Estimates for ideal, clean interfaces

Calculations on the MoO2(101) [P42/mnm]/CuBr(110) [F-43m] interface with estimated r2SCAN+rVV10 (remark: this method failed a lab check: work of separation) yield an interfacial work of separation of 0.52 J/m2.

With estimated r2SCAN+rVV10, we obtain for the Sc5Ge3(0001) [P63/mcm]/AgBr(111) [Fm-3m] interface (remark: this method failed a lab check: work of separation) an interfacial work of separation of 2.05 J/m2.

Calculations on the LaRh2(110) [Fd-3m]/CdSe(11-20) [P63mc] interface with estimated r2SCAN+rVV10 (remark: this method failed a lab check: work of separation) yield an interfacial work of separation of 1.74 J/m2.

Calculations on Pm-3m YPt3(100) on Pnma CaZrO3(010) with estimated r2SCAN+rVV10 (remark: this method failed a lab check: work of separation) yield an interfacial work of separation of 2.53 J/m2.

With estimated r2SCAN+rVV10, we obtain for the ZnTiO3(10−14) (ilmenite structure)–Hf(0001) interface (remark: this method failed a lab check: a work of adhesion's change between two substrates) an interfacial work of separation of 2.86 J/m2.

With estimated r2SCAN+rVV10, we obtain for the Zr2Ni(101) [I4/mcm]/CuAu(101) [P4/mmm] interface an interfacial work of separation of 3.51 J/m2.

Calculations on the TiGa3(001) [I4/mmm]/Ti2GaN(0001) [P63/mmc] interface with estimated r2SCAN+rVV10 yield an interfacial work of separation of 4.46 J/m2.

With estimated r2SCAN+rVV10, we obtain for the TiAl(110) [P4/mmm]/HfW2(100) [Fd-3m] interface an interfacial work of separation of 4.28 J/m2.